Learned estimates of DFT results for known or invented materials (not simulated directly).

LuNO4 (I41/amd), (110) surface, from the bulk band edges; ML-r²SCAN; VBM depth below vacuum: 8.28 eV